Values estimated by a neural network (not first-principles results).

ML-r²SCAN predicts that a SrTa8O14(010) slab in Pbam has a γ_surf of 1.58 J m⁻². ML-r²SCAN predicts that amorphous Te84Ni16 oxide (remark: a learned potential made the glass) has a static relative permittivity of 21.3. ML-r²SCAN predicts that a Hf2Si(101) slab in Immm has a γ_surf of 2.05 J m⁻². ML-r2SCAN, from the Fermi surface predicts that Mn2SbTe in P6_3/mmc has a mean plasma frequency of 2.61 eV. ML-DD-RSH-CAM predicts that C at the O position in SrO in Fm-3m (remark: further charges may be stable) has an acceptor level (0/-1) above E_v of 4.68 eV. ML-r²SCAN predicts that Mg3Ag4Sn4 in Immm has a plasma frequency of 5.17 eV. ML-r2SCAN+rVV10 with HSE06 band edges gives TaIr3(110)/BiFeO3(11-20) (remark: this method failed a lab check) a Schottky barrier Φ_n of 1.38 eV. ML-r²SCAN gives Lu2PtO5 in Cm an ε_∞ (r2SCAN) of 5.13. ML-GGA-PBEsol predicts that SrHgTl in P6_3mc has a modulus of rigidity (G) of 20.7 GPa. ML-r2SCAN+rVV10 predicts that Ta2C(01-11) deposited on In2Ge2O7(110) (remark: this method failed a lab check) has a separation work of 2.58 J m⁻². ML-r2SCAN+rVV10 predicts that Fr2BeSnSe4 in P-1 has an effective mass of electrons of 0.69 m_e. ML-HSE06 + spin-orbit coupling gives the Hg0.6875Cd0.3125S0.6875Se0.3125/AlSb0.9375As0.0625 heterojunction on InAs(001) (remark: this method failed a lab check) a ΔE_c (AlAs0.0625Sb0.9375 relative to Hg0.6875Cd0.3125S0.6875Se0.3125) of 1.65 eV. an ML model of a dielectric-dependent hybrid + spin-orbit coupling gives the SrSnO3/LaScO3 heterojunction on LaAl0.25Sc0.75O3(001) (remark: this method failed a lab check) a ΔE_v (SrSnO3 relative to LaScO3) of -0.72 eV. ML-r2SCAN+rVV10 gives an Er(H2AsO2)3(20-1) slab in C2/m (from the bulk band edges) (remark: 4f levels left out) an ionization potential of 6.61 eV. ML-r²SCAN predicts that the interface between V3Tc and amorphous ZrO2, with 7 interfacial O atoms per nm² (remark: a learned potential made the glass) has an unrelaxed work of separation of 3.41 J m⁻². ML-r2SCAN+rVV10 with HSE06 band edges gives a film of GaF3(10-14) on MgAl2C2(0001) a ΔE_v (GaF3 relative to MgAl2C2) of -6.02 eV. ML-r2SCAN+rVV10 with HSE06 band edges gives Ta2Se(001)/CaMg2Bi2(0001) (remark: this method failed a lab check) a Schottky barrier Φ_n of 0.98 eV. ML-r²SCAN predicts that Cd3Ga12Sb14Se3S3 in Pca2_1 has a clamped-ion dielectric permittivity ε(∞) of 11.8. ML-r²SCAN gives LaZn5 on BP(110) an interface energy per unit area of 1.17 J m⁻². ML-r2SCAN with HSE06 band edges gives a Se vacancy in AgInGeSe4 in I-4 (growth conditions giving the lowest defect formation energy) (remark: further charges may be stable) a formation energy with the Fermi level at midgap of 1.55 eV. ML-r²SCAN gives the (10-10) surface of Hf3Zr3CoGa2 in P-62m an E_vac − E_F of 3.86 eV. ML-r2SCAN+rVV10 predicts that SrZnAsBr in R-3m has an effective mass of electrons of 0.191 m_e. ML-r²SCAN predicts that LaGdSc6O12 in P4_2/mnm has an enthalpy of formation of -3.81 eV/atom. ML-r²SCAN predicts that WMnRhIr in Pmmm has an enthalpy of formation of -0.25 eV/atom. ML-RPBE predicts that a Ti4GeTe8(110) slab in F-43m has a *CO adsorption energy ΔE from RPBE of -0.78 eV. ML-r²SCAN gives Gd2CoGa8 in P4/mmm a plasma frequency of 4.33 eV. ML-HSE gives T-GdTaO4 a predicted band-gap energy of 6.20 eV. ML-r2SCAN+rVV10 with HSE06 band edges predicts that Mo(110) on Sn-ended CaSnO3(010) (orthorhombic perovskite structure) has a Schottky barrier Φ_n of 0.72 eV. ML-RPBE gives a Ba4W3O10(100) slab in P2_1/c an E_ad of Cl using RPBE of -2.31 eV. ML-r2SCAN+rVV10 predicts that CaI2(0001) deposited on PtS(100) (remark: this method failed a lab check) has a separation work of 0.39 J m⁻². ML-r2SCAN+rVV10 predicts that Hf0.43B0.35Si0.13Al0.09O1.78 glass (remark: a learned potential made the glass) has a density of 5.63 g/cm^3. ML-r2SCAN+rVV10 with HSE06 band edges predicts that Fm-3m LiF(100) on F-43m SiC(100), fit 2 has a ΔE_v (LiF relative to SiC) of -5.53 eV.